- PtNi2Se4 (R-3m), diffusion of interstitial Se, path: the easiest: ML-r²SCAN on a learned potential's paths activation energy for migration 0.51 eV
- CdCu2SiTe4 (I-42m), diffusion of interstitial Cu, ion charge: 1, path: the easiest: ML-HSE06 on a learned potential's paths activation energy for migration 0.21 eV
- Al2Ra2O5 (Ima2), migration of the Ra vacancy, ion charge: 2, path: the easiest: ML-r²SCAN on a learned potential's paths activation energy for migration 1.55 eV
- Mg5CaAs4 (P-3m1), migration of the Ca vacancy, path: the easiest: ML-r²SCAN on a learned potential's paths activation energy for migration 1.44 eV
- HgSe (Pnma), Se migration by the vacancy mechanism, charge: -2, path: the easiest: ML-HSE06 on a learned potential's paths activation energy for migration 0.62 eV
- SnTi4Si7 (I212121), migration of the Si vacancy, path: the easiest: ML-r²SCAN on a learned potential's paths activation energy for migration 0.45 eV
- Sc5In3O12 (Ia-3d), diffusion of interstitial In, ion charge: 3, path: the easiest: ML-r²SCAN on a learned potential's paths activation energy for migration 0.92 eV
- IrBi2O7 (C2/c), migration of the O vacancy, path: the easiest: ML-r²SCAN on a learned potential's paths activation energy for migration 0.82 eV
- NaKTe (P4/nmm), migration of the Na vacancy, ion charge: 1, path: the easiest: ML-r²SCAN+rVV10 on a learned potential's paths activation energy for migration 0.54 eV
- Pt3Fe (Pm-3m), diffusion of interstitial Pt, path: the easiest: ML-r²SCAN on a learned potential's paths activation energy for migration 0.62 eV
- Ti3CsO6 (Cmcm), migration of the Cs vacancy, ion charge: 2, path: the easiest: ML-HSE06 on a learned potential's paths activation energy for migration 1.03 eV
- SnSe (Pnma), diffusion of interstitial Sn, ion charge: 2, path: the easiest: ML-r²SCAN+rVV10 on a learned potential's paths activation energy for migration 0.24 eV
- BaP2 (P21/c), diffusion of interstitial Ba, path: the easiest: ML-r²SCAN on a learned potential's paths activation energy for migration 0.58 eV
- AlCa2AgSe4 (I-42m), migration of the Ag vacancy, ion charge: 1, path: the easiest: ML-HSE06 on a learned potential's paths activation energy for migration 0.58 eV
- GaCdNd (P-62m), migration of the Cd vacancy, path: the easiest: ML-r²SCAN on a learned potential's paths activation energy for migration 1.01 eV
- BaFe3AsO7 (R-3m), As migration by the vacancy mechanism, charge: 2, path: the easiest: ML-r²SCAN+U on a learned potential's paths activation energy for migration 1.81 eV
- B27-TiB, migration of the B vacancy, path: the easiest: ML-r²SCAN on a learned potential's paths activation energy for migration 1.79 eV
- Sr29La2O32 (Cmmm), O migration by the vacancy mechanism, charge: -2, path: the easiest: ML-HSE06 on a learned potential's paths activation energy for migration 1.59 eV
- Ta2Mg4O9 (P-3c1), diffusion of interstitial Mg, ion charge: 2, path: the easiest: ML-HSE06 on a learned potential's paths activation energy for migration 2.23 eV
- PtBi2Ba3O6 (P-1), migration of the O vacancy, ion charge: -2, path: the easiest: ML-r²SCAN on a learned potential's paths activation energy for migration 0.64 eV
- Tl2Se2O7 (P-1), migration of the Tl vacancy, ion charge: 1, path: the easiest: ML-HSE06 on a learned potential's paths activation energy for migration 0.57 eV
- Ti2Sr3O7 (P4/mmm), migration of the O vacancy, ion charge: -2, path: the easiest: ML-r²SCAN on a learned potential's paths activation energy for migration 0.62 eV
- Sr2Au (R-3m), Sr migration by the interstitial mechanism, path: the easiest: ML-r²SCAN+rVV10 on a learned potential's paths activation energy for migration 0.31 eV
- HfC (Fm-3m), migration of the C vacancy, path: the easiest: ML-r²SCAN on a learned potential's paths activation energy for migration 4.73 eV